Sr2InTaO6 in P21/c, monoclinic; ML-DFT-PBEsol; electronic permittivity: 4.5
KCaY(PO4)2 in P64, hexagonal; ML-DFT-HSE06; electronic permittivity: 2.7
selenium disulfide (SeS2) in I-42d, tetragonal; ML-DFT-HSE06; electronic permittivity: 5.4
gadolinium vanadate (GdVO4) in I41/a, tetragonal; ML-DFT-r2SCAN; electronic permittivity by r2SCAN: 4.7
BaYSnP3 in Cmcm, orthorhombic; ML-DFT-r2SCAN; electronic permittivity by r2SCAN: 10
KPrMo2O8 in C2/c; ML-DFT-HSE06; electronic permittivity: 3.7
RbLi6Zn3BiP2O14 in R-3m, rhombohedral; ML-DFT-r2SCAN; electronic permittivity: 3.2
Y2GaRh3O11 in Cc, monoclinic; ML-DFT-r2SCAN; electronic permittivity: 14